Compound, Symmetry, Theory, Ideal solar cell efficiency for a 0.5 μm thick absorber with direct absorption only [%]
Ba3SnTe4, "P4/mmm, #123", ML-r2SCAN+rVV10 shifted to the HSE06 gap, 32.1
Ti(SbO4)I, "C2/c, #15", ML-r2SCAN shifted to the HSE06 gap, 16.2
RbTi2PaO8, C2/m, ML-r2SCAN shifted to the HSE06 gap, 0.1
NiWO4, "Fd-3, #203", ML-r2SCAN shifted to the HSE06 gap, 0.1
GaH2I2, Cccm, ML-r2SCAN+U+rVV10 shifted to the HSE06 gap, 2.2
CsLiTlCl3, "P21/m, #11", ML-r2SCAN+rVV10 shifted to the HSE06 gap, 0.0
Ag2MgSiSe4, "Pc, #7", ML-r2SCAN+rVV10 shifted to the HSE06 gap, 11.4
C15H14BrNO4, "P1, #1", ML-r2SCAN+rVV10 shifted to the HSE06 gap, 0.1
InRbICl3, "P1, #1", ML-r2SCAN+rVV10 shifted to the HSE06 gap, 0.0
BaZr(AsS4)2, "C2/m, #12", ML-r2SCAN shifted to the HSE06 gap, 11.9
ScGaSeS, P3m1, ML-r2SCAN+rVV10 shifted to the HSE06 gap, 6.6
Cs2NaIn3F12, R-3m, ML-r2SCAN shifted to the HSE06 gap, 0.0
K2CaCdP2, "Ibam, #72", ML-r2SCAN+rVV10 shifted to the HSE06 gap, 18.0
CaEu(OH)2Cl2, "P3m1, #156", ML-r2SCAN shifted to the HSE06 gap, 4.8
SrGa2TiO6, "C2/c, #15", ML-r2SCAN shifted to the HSE06 gap, 0.0
Rb2LuSiF6, "P-1, #2", ML-r2SCAN+U shifted to the HSE06 gap, 2.7
Mg2InAlF8, "C2/m, #12", ML-r2SCAN shifted to the HSE06 gap, 0.0
AgAuCa2Te4, "I-4, #82", ML-r2SCAN+rVV10 shifted to the HSE06 gap, 25.6
Na2CaMoO4, "Pmn21, #31", ML-r2SCAN shifted to the HSE06 gap, 9.4
FrBa4P3, P4/mmm, ML-r2SCAN shifted to the HSE06 gap, 23.5
AuCr(SeO4)2, "C2/m, #12", ML-r2SCAN+U shifted to the HSE06 gap, 2.0
Ni2IF3, P-3m1, ML-r2SCAN+U+rVV10 shifted to the HSE06 gap, 0.8
Ag2OsBr6, P-43m, ML-r2SCAN+rVV10 shifted to the HSE06 gap, 27.1
Ba6Fe3Te11S12O22, Pbcn, ML-r2SCAN shifted to the HSE06 gap, 14.3